Estimated by a model fitted to DFT

crystal	space group	system	functional	remark	result
anatase TiO2	I41/amd	Al on Ti's site next to Lu on Ti's site	estimated HSE	shallow levels aren't counted	(0/2-) level's depth below the conduction band minimum 2.44 eV
Si	-	Pt–Si defect pair (Pt_{Si}–Si_{i})	ML-estimated HSE	shallow levels aren't counted	(2+/+) level's depth below the conduction band minimum 0.91 eV